Rough figures, taken from calculations and perturbed at random

At the approximate HSE06 level, N-site C next to an O vacancy in disilicon dinitride oxide (Cmc2$_1$) shows a transition level ε(2+/+) measured down from the CBM of 6.7 eV.

According to approximate HSE06, Sc on Hf's site next to Si on Hf's site in monoclinic HfO2 (P21/c) has an association energy for ($\mathrm{Sc_{Hf}}$-$\mathrm{Si_{Hf}}$)′ formed from $\mathrm{Sc_{Hf}}$′ + $\mathrm{Si_{Hf}}^{×}$ (> 0 is attractive) of 0.6 eV.

According to approximate HSE06, substitutional Pt next to substitutional Sn in diamond cubic silicon (Fd$\bar{3}$m) has an association energy for ($\mathrm{Pt_{Si}}$-$\mathrm{Sn_{Si}}$)$^{••}$ formed from $\mathrm{Pt_{Si}}^{••}$ + $\mathrm{Sn_{Si}}^{×}$ (> 0 is attractive) of -0.56 eV.

At the approximate HSE06 level, Au hopping between interstitial positions in zinc-blende gallium phosphide (F$\bar{4}$3m) (charge state +1) shows a three-dimensional migration energy of 0.33 eV.

According to approximate HSE06, N-site As next to N-site S in hexagonal gallium nitride has an association energy for ($\mathrm{As_{N}}$-$\mathrm{S_{N}}$)$^{••}$ formed from $\mathrm{As_{N}}^{•}$ + $\mathrm{S_{N}}^{•}$ (> 0 is attractive) of -0.09 eV.

At the approximate HSE06 level, Br hopping between interstitial positions in bulk 2H-molybdenum disulfide (P6$_3$/mmc) (charge state +1) (remark: The test that the top is a first-order saddle didn't settle) shows a migration barrier in the (0 0 1) plane of 0.12 eV.

At the approximate r²SCAN level, vacancy-mediated B diffusion on the Si sublattice in C54 titanium disilicide (Fddd) shows an E$_{mig}$ along [1 1 0] of 1.54 eV.

At the approximate HSE06 level, Hf on In's site next to Si on In's site in bixbyite In2O3 (Ia-3) shows an association energy for ($\mathrm{Hf_{In}}$-$\mathrm{Si_{In}}$)$^{••}$ formed from $\mathrm{Hf_{In}}^{•}$ + $\mathrm{Si_{In}}^{•}$ (> 0 is attractive) of -0.32 eV.